formula  functional  remark  hole barrier from the first layer into the second [eV]
junction between GaSb and Zn0.875Cd0.125S0.5Te0.5, pseudomorphic on InP(110)  ML-HSE06+SOC  this method failed a lab check  1.4